Surrogate-model predictions

baddeleyite-type HfO2, Ti on Hf's site next to interstitial K by ML-predicted HSE06 (remark: shallow levels aren't counted) => transition level below conduction band (0/-1) 0.76 eV
diamond, O substituting for C with N occupying one C site as its nearest neighbour by surrogate HSE06 (remark: shallow levels aren't counted) => distance of the 0/-1 level below the conduction band 1.88 eV
β-Ga2O3, Mg-on-Ga substitution next to interstitial Cr by surrogate HSE06 (remark: shallow levels aren't counted) => E_C − ε(+2/+1) 2.35 eV
alpha-Al2O3 (R-3c), Na_i defect next to the Al vacancy by ML-HSE06 (remark: shallow levels aren't counted) => distance of the 0/-1 level below the conduction band 6.78 eV